These notes report only estimates from a machine-learned model of what the named methods would give, not calculations or measurements. Some random noise has been added.

Checked the ML-predicted DFT-r2SCAN segregation energy (minimum dopant energy over interface sites minus its energy within the semiconductor) for one Nb atom in an interstitial position where iridium oxide meets silicon(001) (remark: an idealized interface) and got -1.9 eV.
Evaluating the relaxed separation work (lower of the values for leaving the impurity on the film or on the substrate) for the thallium(0001)/B-terminated ditungsten boride (001) (CuAl2 structure) stack with 8.1 F atoms per square nanometre between the layers (remark: this method has passed no lab check, and failed one on pairs that react) with ML-predicted r2SCAN+rVV10 gives 0.4 J/m².
The predicted relaxed work of separation (cost per unit area of detaching the film, with the impurity on the more favourable face) for iron(110) in contact with nickel germanide (011) (MnP structure) across an interface containing 3.7e14 atoms/cm² of F (remark: this method has passed no lab check, and failed one on pairs that react), using ML-predicted r2SCAN+rVV10, is 2.1 J/m².
When substitutional vanadium neighboring substitutional Ga in carbon (Fd-3m) is treated with ML-predicted DFT-HSE06, the pairing energy (positive if bound) for neutral defects is about 3.9 eV.
For the binding energy (positive if they attract) (between neutral defects) for Li on Ga's site next to Sc on Ga's site in CuAu-I ordered InGaAs2 (P-4m2, an ordered alloy), the ML-predicted DFT-HSE06 value is about 0.4 eV.
For an interface between Pt2Ge and germanium(001) containing Zn at a site normally held by Ge (remark: an idealized interface), the bulk-to-interface transfer energy (dopant energy at the best interface site minus that in the semiconductor) at the ML-predicted DFT-r2SCAN level of theory is -0.71 eV.
In ML-predicted DFT-HSE06, the total cluster binding energy associated with a complex of one vacancy and one N and two Al on adjoining lattice sites in diamond cubic elemental silicon (remark: all defects neutral) is 4.6 eV.
Turning to rhodium(111) in contact with Si-terminated lanthanum oxyorthosilicate (010) (X1 oxyorthosilicate structure) across an interface containing 4.8 O atoms per square nanometre (remark: not checked against measurements), the ML-predicted DFT-r2SCAN relaxed separation work amounts to 0.7 J/m².
